# Predictions of a model fitted to DFT for known or invented materials (not calculations)

ML-r2SCAN+rVV10 run on Ru (0001) bonded to HfSi (111) (FeB type) (remark: this method failed a lab check) finished: work of separation = 4.48 J/m^2
ML-r2SCAN+rVV10 run on Co (0001) bonded to WSi2 (101) (molybdenum disilicide type) (remark: this method failed a lab check) finished: work of separation = 4.05 J/m^2
ML-r2SCAN+rVV10 run on Fe (110) bonded to YF3 (010) (β-YF3 type) (remark: this method failed a lab check) finished: work of separation = 0.56 J/m^2
ML-r2SCAN+rVV10 run on Na (110) bonded to BaO-terminated BaZrO3 (001) (cubic perovskite type) (remark: this method failed a lab check) finished: work of separation = 0.44 J/m^2
ML-r2SCAN+rVV10 run on Ni(001) on Al-ended Nb2AlC(0001) (211 MAX structure) (remark: this method failed a lab check) finished: work of separation = 4.70 J/m^2
ML-r2SCAN+rVV10 run on In(101) on YTaO4(010) (M′-fergusonite structure) (remark: this method failed a lab check) finished: work of separation = 0.39 J/m^2
ML-r2SCAN+rVV10 run on TiN(001) on OsB2(210) (ruthenium diboride structure) (remark: this method failed a lab check) finished: work of separation = 2.11 J/m^2
ML-r2SCAN+rVV10 run on Ca (111) bonded to TaN-terminated TaN (10−11) (tungsten carbide structure) (remark: this method failed a lab check) finished: work of separation = 2.19 J/m^2